ML estimates for materials that may not exist

1. VLi6KO6 (space group R-3m): ML-r²SCAN predicted direct gap E_g^dir 2.56 eV
2. Ta3YLa2O12 (space group C2/c): ML-r²SCAN mass per unit volume 7.53 g cm⁻³
3. SnPt6Sb (space group P4/mmm): ML-r²SCAN visible light transmittance of a 10 nm film 11.4 %
4. Pnma ZrPtGe(001) on P42/nmc HfO2(101): ML-r2SCAN+rVV10 with HSE06 band edges (remark: this method failed a lab check) φ_Bp 4.12 eV
5. InAlBS4I (space group P-1): ML-r²SCAN predicted hydrostatic deformation potential of the lowest direct gap (dE/d ln V) -0.19 eV
6. amorphous Co79B14Cr7: ML-r²SCAN (remark: a learned potential made the glass) mean coordination 12.3
7. L12 ThRh3 (100)/monoclinic zinc diarsenide (100) interface: ML-r2SCAN+rVV10 with HSE06 band edges (remark: this method failed a lab check) φ_Bp 0.38 eV
8. Bi4HgO7 (space group Pmn21): ML-r²SCAN E_b (electron polaron) 120 meV
9. Mg6ZnSr5 (space group Immm): ML-r²SCAN unscreened plasma energy (minimum over polarisation directions) 3.86 eV
10. AcH(TiN2) (space group P21/m): ML-r2SCAN shifted to the HSE06 gap predicted offset of the absorption onset above the band gap 0.403 eV
11. BeCdS2 (space group Pmc21): ML-r2SCAN shifted to the HSE06 gap c-axis refractive index at 589 nm 2.38
12. amorphous S25Se75: ML-r2SCAN+rVV10 (remark: a learned potential made the glass) mean coordination 2.1
13. Be6Ga5Si3Ni2Pt5 (space group R-3m): ML-r²SCAN density of states at the Fermi level with spin-orbit coupling 0.241 per eV per atom
14. β′-TaRu (101) on top of cubic gallium arsenide (100): ML-r2SCAN+rVV10 interface dipole Δ -0.65 eV
15. ZnPt5Cu (space group P-6m2): ML-r²SCAN spectral reflectance R(λ) at 450 nm 61.7 %
16. VHfLa3S7 (space group P63), temperature: 300 K: ML-r²SCAN median relaxation time of heat-carrying phonons 13.5 ps